Estimated by a model fitted to DFT

1. R32 Ni3S2(01-12) on Pm-3n Mo3Si(110): ML-predicted r2SCAN+rVV10 work of separation per unit area 4.56 J/m^2
2. orthorhombic lanthanum yttrium oxide (001) grown on tetragonal copper indium diselenide (110): ML-predicted r2SCAN+rVV10 work of separation per unit area 0.91 J/m^2